Estimated by a model fitted to DFT

compound	system	method	remark	result
4H-SiC	Si on C's site next to Te on Si's site	ML-predicted HSE06	shallow levels aren't counted	CBM-referenced depth of ε(+2/+1) 0.99 eV
sapphire (Al2O3)	P_O-Cu_i complex	ML-predicted HSE06	shallow levels aren't counted	transition level above valence band (0/-2) 7.54 eV
monoclinic HfO2	O_Hf substitution next to an O_i interstitial	ML-estimated HSE06	-	energy lowering upon pairing, O_Hf(-2) + O_i(-2) → O_Hf–O_i(-4) 0.5 eV